Machine-learning estimates, not calculations

ML-estimated HSE06 hybrid DFT predicts that iron in an interstitial position complexed with iron in an interstitial position in diamond cubic silicon has a pair binding energy (> 0 is attractive) for (Fe_{i}-Fe_{i})⁰ from Fe_{i}⁰ + Fe_{i}⁰ of 0.35 eV.
ML-HSE06 hybrid DFT gives phosphorus incorporated on the sulfur sublattice complexed with beryllium incorporated on the tungsten sublattice in 2H-tungsten disulphide a pair binding energy (> 0 is attractive) for Fermi level at the valence band maximum of 1.13 eV.
estimated HSE06 hybrid DFT gives potassium in an interstitial position complexed with carbon incorporated on the oxygen sublattice in rutile germania (P4_2/mnm, no. 136) a pair binding energy (> 0 is attractive) for neutral defects of 2.13 eV.
surrogate HSE06 hybrid DFT gives tungsten incorporated on the zinc sublattice complexed with tungsten incorporated on the indium sublattice in IGZO (InGaZnO4) (P2/m, no. 10) (alloy in an ordered configuration) a pair binding energy (> 0 is attractive) for (W_{In}-W_{Zn})⁷⁺ from W_{In}³⁺ + W_{Zn}⁴⁺ of -2.52 eV.
ML-estimated HSE06 hybrid DFT gives a vacancy of O next to interstitial Ni in theta-Al2O3 (C2/m) a pair binding energy (> 0 is attractive) for Fermi level in the middle of the gap of 1.1 eV.
ML-estimated HSE06 hybrid DFT predicts that chromium in an interstitial position complexed with chromium incorporated on the germanium sublattice in zinc-blende SiGe (alloy in an ordered configuration) has a pair binding energy (> 0 is attractive) for (Cr_{Ge}-Cr_{i})²⁺ from Cr_{Ge}⁰ + Cr_{i}²⁺ of 0.71 eV.
ML-estimated HSE06 hybrid DFT gives fluorine in an interstitial position complexed with bromine incorporated on the oxygen sublattice in baddeleyite-type hafnia a pair binding energy (> 0 is attractive) for (Br_{O}-F_{i})²⁺ from Br_{O}²⁺ + F_{i}⁰ of 1.73 eV.
ML-estimated HSE06 hybrid DFT predicts that Ga on Si's site next to interstitial Hf in HfSiO4 (I41/amd) has a pair binding energy (> 0 is attractive) for neutral defects of 6.28 eV.
estimated HSE06 hybrid DFT gives chlorine in an interstitial position complexed with substitutional oxygen in diamond (carbon) a pair binding energy (> 0 is attractive) for Fermi level at the conduction band minimum of 4.41 eV.
ML-estimated HSE06 hybrid DFT gives Hf on Zr's site next to Li on Zr's site in monoclinic ZrO2 (P21/c) a pair binding energy (> 0 is attractive) for (Hf_{Zr}-Li_{Zr})⁰ from Hf_{Zr}⁰ + Li_{Zr}⁰ of 0.03 eV.
surrogate HSE06 hybrid DFT gives nitrogen in an interstitial position complexed with lithium in an interstitial position in tetragonal rutile stannic oxide a pair binding energy (> 0 is attractive) for (Li_{i}-N_{i})⁺ from Li_{i}⁺ + N_{i}⁰ of 0.42 eV.
ML-predicted HSE06 hybrid DFT gives nitrogen incorporated on the oxygen sublattice complexed with boron incorporated on the tin sublattice in α-stannous oxide a pair binding energy (> 0 is attractive) for (B_{Sn}-N_{O})⁰ from B_{Sn}⁺ + N_{O}⁻ of 0.65 eV.
ML-predicted HSE06 hybrid DFT predicts that Al on Ga's site next to Fe on Ga's site in beta-Ga2O3 (C2/m) has a pair binding energy (> 0 is attractive) for (Al_{Ga}-Fe_{Ga})⁺ from Al_{Ga}⁰ + Fe_{Ga}⁺ of 0.03 eV.
ML-estimated HSE06 hybrid DFT predicts that sodium in an interstitial position complexed with iron incorporated on the lanthanum sublattice in hexagonal lanthana has a pair binding energy (> 0 is attractive) for (Fe_{La}-Na_{i})²⁻ from Fe_{La}³⁻ + Na_{i}⁺ of 1.01 eV.
ML-estimated HSE06 hybrid DFT predicts that manganese in an interstitial position complexed with lutetium incorporated on the silicon sublattice in β-silicon nitride (P6_3/m, no. 176) has a pair binding energy (> 0 is attractive) for Fermi level at the conduction band minimum of -0.02 eV.
ML-HSE06 hybrid DFT predicts that lithium in an interstitial position complexed with substitutional tellurium in diamond-cubic germanium (Fd-3m, no. 227) has a pair binding energy (> 0 is attractive) for (Te_{Ge}-Li_{i})³⁺ from Te_{Ge}²⁺ + Li_{i}⁺ of -0.56 eV.
surrogate HSE06 hybrid DFT gives hydrogen in an interstitial position complexed with tellurium incorporated on the oxygen sublattice in low quartz (silicon dioxide) a pair binding energy (> 0 is attractive) for Fermi level in the middle of the gap of 0.86 eV.
ML-predicted HSE06 hybrid DFT gives rhenium incorporated on the gallium sublattice complexed with chlorine incorporated on the arsenic sublattice in zinc-blende gallium(III) arsenide (F-43m, no. 216) a pair binding energy (> 0 is attractive) for (Cl_{As}-Re_{Ga})²⁺ from Cl_{As}²⁺ + Re_{Ga}⁰ of 0.61 eV.
ML-HSE06 hybrid DFT gives manganese in an interstitial position complexed with boron incorporated on the gallium sublattice in alpha-gallium(III) nitride a pair binding energy (> 0 is attractive) for (B_{Ga}-Mn_{i})³⁺ from B_{Ga}⁰ + Mn_{i}³⁺ of 1.45 eV.
estimated HSE06 hybrid DFT predicts that indium incorporated on the carbon sublattice complexed with indium incorporated on the carbon sublattice in 4H-silicon carbide has a pair binding energy (> 0 is attractive) for neutral defects of 0.99 eV.
surrogate HSE06 hybrid DFT gives copper in an interstitial position complexed with carbon incorporated on the oxygen sublattice in bixbyite indium(III) oxide a pair binding energy (> 0 is attractive) for (C_{O}-Cu_{i})⁰ from C_{O}²⁺ + Cu_{i}⁺ + 3 e⁻ of 1.17 eV.
estimated HSE06 hybrid DFT predicts that tungsten incorporated on the gallium sublattice complexed with scandium incorporated on the gallium sublattice in CuAu-type InGaAs2 (alloy in an ordered configuration) has a pair binding energy (> 0 is attractive) for neutral defects of 0.05 eV.
estimated HSE06 hybrid DFT gives hydrogen in an interstitial position complexed with zirconium incorporated on the magnesium sublattice in B1 magnesia a pair binding energy (> 0 is attractive) for neutral defects of 2.84 eV.
surrogate HSE06 hybrid DFT gives nitrogen in an interstitial position complexed with hafnium incorporated on the zinc sublattice in zinc-blende ZnSe a pair binding energy (> 0 is attractive) for (Hf_{Zn}-N_{i})²⁺ from Hf_{Zn}²⁺ + N_{i}⁰ of 0.48 eV.